Neural-network predictions for known or invented materials (not simulated directly):

Formula & Space group & System & Functional & Remark & Result \\
\hline
Al5Ni6Fe & Cmmm & - & ML-r²SCAN & without LO-TO splitting & highest Γ-point phonon frequency 376 1/cm \\
GaLiK2As2 & Cmce & interstitial arsenic (As_i) diffusion, path: the easiest & ML-r2SCAN+rVV10 on a learned potential's paths & - & barrier height for migration 0.47 eV \\